Estimated by a model fitted to DFT

With ML-estimated DFT-HSE06, we obtain for a lutetium-on-hafnium substitution adjacent to a silicon-on-oxygen substitution in monoclinic HfO2 in P2_1/c (remark: shallow levels aren't counted) a charge-state transition level (+/0) referenced to the VBM of 3.19 eV.
With ML-DFT-HSE06, we obtain for a copper interstitial adjacent to a copper interstitial in wurtzite GaN in P6_3mc a pair binding energy (positive = bound) for (Cu(i)-Cu(i))^{3+} from Cu(i)^{+} + Cu(i)^{2+} of -0.6 eV.